Estimated by a model fitted to DFT

Q: What does ML-estimated DFT-HSE06 give for tantalum incorporated on the indium sublattice next to strontium incorporated on the indium sublattice in bixbyite In2O3 (remark: shallow levels aren't counted)?
A: The charge-state transition level (+/2+) referenced to the VBM is 0.06 eV.

Q: What does ML-predicted DFT-HSE06 give for the antimony self-interstitial next to niobium incorporated on the gallium sublattice in GaSb-I (remark: shallow levels aren't counted)?
A: The charge-state transition level (−/0) referenced to the VBM is 0.58 eV.

Q: What does estimated DFT-HSE06 give for S on O's site next to interstitial C in α-quartz SiO2 [P3221] (remark: shallow levels aren't counted)?
A: The charge-state transition level (2−/−) referenced to the VBM is 5.9 eV.

Q: What does ML-DFT-HSE06 give for scandium incorporated on the hafnium sublattice next to manganese incorporated on the hafnium sublattice in monoclinic HfO2 (remark: shallow levels aren't counted)?
A: The charge-state transition level (+/2+) referenced to the VBM is 0.23 eV.

Q: What does surrogate DFT-HSE06 give for tungsten incorporated on the gallium sublattice next to magnesium incorporated on the gallium sublattice in β-Ga2O3 (remark: shallow levels aren't counted)?
A: The charge-state transition level (−/0) referenced to the VBM is 3.98 eV.

Q: What does ML-DFT-HSE06 give for an oxygen monovacancy next to an aluminum-on-oxygen antisite in sapphire (Al2O3) (remark: shallow levels aren't counted)?
A: The charge-state transition level (3−/2−) referenced to the VBM is 7.85 eV.

Task: estimate the estimated DFT-HSE06 result for Ge on B's site next to Sc on B's site in h-BN [P63/mmc] (remark: shallow levels aren't counted).
Answer: charge-state transition level (2−/−) referenced to the VBM 5.51 eV

Task: estimate the ML-predicted DFT-HSE06 result for scandium incorporated on the silicon sublattice next to lanthanum incorporated on the silicon sublattice in sinoite (Si2N2O) (remark: shallow levels aren't counted).
Answer: charge-state transition level (0/+) referenced to the VBM 0.64 eV

Task: estimate the ML-estimated DFT-HSE06 result for a nitrogen interstitial defect next to boron incorporated on the silicon sublattice in 4H-SiC (remark: shallow levels aren't counted).
Answer: charge-state transition level (0/+) referenced to the VBM 0.85 eV

Q: What does estimated DFT-HSE06 give for Se on Si's site next to interstitial Cr in diamond cubic Si [Fd-3m] (remark: shallow levels aren't counted)?
A: The charge-state transition level (0/+) referenced to the VBM is 1.03 eV.

Q: What does ML-estimated DFT-HSE06 give for a hydrogen interstitial defect next to yttrium incorporated on the beryllium sublattice in bromellite (BeO) (remark: shallow levels aren't counted)?
A: The charge-state transition level (0/2+) referenced to the VBM is 4.48 eV.

Q: What does surrogate DFT-HSE06 give for lanthanum incorporated on the scandium sublattice next to arsenic incorporated on the scandium sublattice in cubic Sc2O3 (remark: shallow levels aren't counted)?
A: The charge-state transition level (0/2+) referenced to the VBM is 2.92 eV.

Task: estimate the ML-estimated DFT-HSE06 result for Ba on Y's site next to interstitial Co in cubic Y2O3 [Ia-3] (remark: shallow levels aren't counted).
Answer: charge-state transition level (+/2+) referenced to the VBM 1.19 eV

Task: estimate the estimated DFT-HSE06 result for an aluminum monovacancy next to zirconium incorporated on the aluminum sublattice in B3 AlAs (remark: shallow levels aren't counted).
Answer: charge-state transition level (2−/−) referenced to the VBM 1.06 eV

Q: What does estimated DFT-HSE06 give for a cobalt interstitial defect next to arsenic incorporated on the oxygen sublattice in HfZrO4 [Pc] (an ordered alloy) (remark: shallow levels aren't counted)?
A: The charge-state transition level (0/+) referenced to the VBM is 3 eV.

Task: estimate the surrogate DFT-HSE06 result for P on Cu's site next to S on O's site in Cu2O [Pn-3m] (remark: shallow levels aren't counted).
Answer: charge-state transition level (0/+) referenced to the VBM 1.05 eV

Task: estimate the ML-predicted DFT-HSE06 result for a beryllium interstitial defect next to zirconium incorporated on the gallium sublattice in zincblende GaP [F-43m] (remark: shallow levels aren't counted).
Answer: charge-state transition level (+/3+) referenced to the VBM 0.67 eV

Task: estimate the ML-estimated DFT-HSE06 result for tin incorporated on the aluminum sublattice next to manganese incorporated on the aluminum sublattice in wurtzite AlN [P63mc] (remark: shallow levels aren't counted).
Answer: charge-state transition level (0/+) referenced to the VBM 1.78 eV

Q: What does estimated DFT-HSE06 give for C on B's site next to S on As's site in cubic BAs [F-43m] (remark: shallow levels aren't counted)?
A: The charge-state transition level (+/2+) referenced to the VBM is 0.14 eV.

Task: estimate the ML-estimated DFT-HSE06 result for Ag on Ge's site next to N on O's site in α-quartz GeO2 [P3121] (remark: shallow levels aren't counted).
Answer: charge-state transition level (0/+) referenced to the VBM 2.01 eV

Task: estimate the surrogate DFT-HSE06 result for tungsten incorporated on the silicon sublattice next to titanium incorporated on the hafnium sublattice in hafnon (HfSiO4) (remark: shallow levels aren't counted).
Answer: charge-state transition level (−/0) referenced to the VBM 4.61 eV

Task: estimate the ML-estimated DFT-HSE06 result for germanium incorporated on the silicon sublattice next to iron incorporated on the zirconium sublattice in zircon (ZrSiO4) (remark: shallow levels aren't counted).
Answer: charge-state transition level (2−/−) referenced to the VBM 4.41 eV

Task: estimate the ML-estimated DFT-HSE06 result for a chlorine interstitial defect next to beryllium incorporated on the lanthanum sublattice in rhombohedral LaAlO3 (remark: shallow levels aren't counted).
Answer: charge-state transition level (−/0) referenced to the VBM 2.28 eV

Q: What does ML-predicted DFT-HSE06 give for C on N's site next to Zr on Si's site in β-Si3N4 [P63/m] (remark: shallow levels aren't counted)?
A: The charge-state transition level (2−/−) referenced to the VBM is 5.24 eV.